Surrogate-model predictions

estimated r2SCAN+rVV10 run on Ta6S(100)/TiRe(110) interface finished: work of separation = 4.45 J m-2
estimated r2SCAN+rVV10 run on Ti2AlN(0001)/Mg4Nb2O9(0001) interface (remark: this method failed a lab check: work of separation) finished: work of separation = 2.95 J m-2
estimated r2SCAN+rVV10 run on molybdenum(110)/ScPtSb(110) interface (remark: this method failed a lab check: work of separation) finished: work of separation = 3.61 J m-2
estimated r2SCAN+rVV10 run on Pnnm CuSe2(101) on F-43m NiMnSb(100) finished: work of separation = 2.15 J m-2
estimated r2SCAN+rVV10 run on SrTl(110)/orthorhombic strontium zirconate (010) interface (remark: this method failed a lab check: work of separation) finished: work of separation = 1.13 J m-2
estimated r2SCAN+rVV10 run on I4/mmm WSi2(001) on I4/mmm Ba2HfS4(001) (remark: this method failed a lab check: work of separation) finished: work of separation = 0.88 J m-2
estimated r2SCAN+rVV10 run on P4/mbm YB4(100) on I222 Ag2BaSnSe4(010) (remark: this method failed a lab check: work of separation) finished: work of separation = 1.96 J m-2
estimated r2SCAN+rVV10 run on barium orthovanadate (0001)/CaMg2As2(0001) interface finished: work of separation = 0.62 J m-2